Rough figures, taken from calculations and perturbed at random.

For reference, the approximate HSE06 energy relative to the main interface site (in place of Al, in the second atomic layer of Al0.25Ga0.75N) for Be in place of Al or Ga at the interface of Al0.25Ga0.75N on GaN(0001) (2.85×10¹⁴ per cm²) is about 0.0 eV.
When Al substituting for Ge or Si at the Si0.5Ge0.5/Si(001) heterointerface (1.69×10¹⁴ cm⁻²) (remark: the alloy is an ordered stand-in) is treated with approximate HSE06, the energy relative to the main interface site (in place of Si, in the interior of Si) is 0.30 eV.
For a system consisting of the In0.25Ga0.75N/GaN(0001) heterostructure with an interfacial N atom replaced by As (2.85×10¹⁴ cm⁻²), the approximate HSE06 energy relative to the main interface site (in place of N, in the first atomic layer of In0.25Ga0.75N) is 0.04 eV.
In this work, the energy relative to the main interface site (in place of N, in the second atomic layer of GaN) for the Al0.25Ga0.75N/GaN(0001) heterostructure with an interfacial N atom replaced by Bi (2.85×10¹⁴ cm⁻²) at the approximate r2SCAN level is about 0.0 eV.
System: N substituting for Ge or Si at the Si0.75Ge0.25/Si(110) heterointerface (1.19×10¹⁴ cm⁻²) (remark: another sort of site lies lower; the alloy is an ordered stand-in); functional: approximate HSE06; energy relative to the main interface site (as an interstitial, in the interface): -0.30 eV.
Within the approximate HSE06 approximation, the energy relative to the main interface site (in place of P, in the interior of In0.5Ga0.5P) for the In0.5Al0.5P/In0.5Ga0.5P(001) heterostructure with an interfacial P atom replaced by O (1.55×10¹⁴ cm⁻²) takes the value 0.9 eV.
As for Mg in place of Ge or Si at the interface of Si0.75Ge0.25 on Si(110) (1.19×10¹⁴ per cm²) (remark: another sort of site lies lower; the alloy is an ordered stand-in), the energy relative to the main interface site (in place of Ge, in the first atomic layer of Si0.75Ge0.25) with approximate r2SCAN comes out at 0.07 eV.
For the AlN/GaN(0001) heterostructure with an interfacial N atom replaced by Sb (2.85×10¹⁴ cm⁻²), the energy relative to the main interface site (in place of N, in the interior of AlN) at the approximate r2SCAN level of theory is about 2.10 eV.
The entry for Be substituting for Ge or Si at the Si0.5Ge0.5/Si(111) heterointerface (1.95×10¹⁴ cm⁻²) (remark: the alloy is an ordered stand-in) records the approximate HSE06 energy relative to the main interface site (in place of Si, in the interior of Si) as 0.68 eV.
For the Al0.5Ga0.5As/GaAs(001) heterostructure with an interfacial As atom replaced by O (1.56×10¹⁴ cm⁻²), we find the approximate HSE06 energy relative to the main interface site (in place of As, in the interior of GaAs) to be about 1.07 eV.
The approximate r2SCAN value of the energy relative to the main interface site (in place of Si, in the third atomic layer of Si) for substitutional Te on Ge or Si sites at the Ge/Si(110) interface (1.59×10¹⁴ cm⁻²) is about 0.2 eV.
When Sn in place of Ge or Si at the interface of Ge on Si(001) (1.69×10¹⁴ per cm²) is treated with approximate HSE06, the energy relative to the main interface site (in place of Ge, in the interior of Ge) is 0.00 eV.
Entry for silicon substituted for gallium or indium at the interface between In0.5Ga0.5As and the InP(001) substrate (1.43×10¹⁴ cm⁻²) (remark: another sort of site lies lower): approximate HSE06 energy relative to the main interface site (in place of In, in the interior of In0.5Ga0.5As) = about 0.0 eV.
The approximate r2SCAN data give the energy relative to the main interface site (in place of As, in the interior of GaAs) for the Al0.5Ga0.5As/GaAs(001) heterostructure with an interfacial As atom replaced by Se (1.56×10¹⁴ cm⁻²) as about 0.09 eV.
Evaluating the energy relative to the main interface site (as an interstitial, in the interior of Si) for Li in an interfacial interstitial site of the Ge-on-Si(001) heterostructure (1.69×10¹⁴ cm⁻²) with approximate HSE06 gives about 0.01 eV.
